# Neural-network predictions for possibly hypothetical materials

According to ML-r²SCAN+rVV10 and r²SCAN, Tl6TeI4 [P4/mnc] has a polaron binding energy for holes of 20.0 meV. According to ML-r²SCAN+rVV10 and r²SCAN, HfO3 [Cmcm] has a polaron binding energy for holes of 224 meV. At the ML-r²SCAN+rVV10 and r²SCAN level, Cs2As2O6 [Immm] shows a polaron binding energy for holes of 311 meV. According to ML-DFT-r2SCAN, CsLu(SeO4)2 [Cmme] has a polaron binding energy for holes of 312 meV. According to ML-r²SCAN+rVV10 and r²SCAN, Sn9H18C9S4 [P21] has a polaron binding energy for holes of 58 meV. According to ML-r²SCAN+rVV10 and r²SCAN, Ga5Cu3Te8MoS4 [P-1] has a polaron binding energy for holes of 10.7 meV. According to ML-r²SCAN+rVV10 and r²SCAN, RhTe6Cl3 [R-3c] has a polaron binding energy for holes of 27.8 meV. At the ML-r²SCAN+rVV10 and r²SCAN level, Sr2GeS2Se2 [P21/m] shows a polaron binding energy for holes of 63 meV.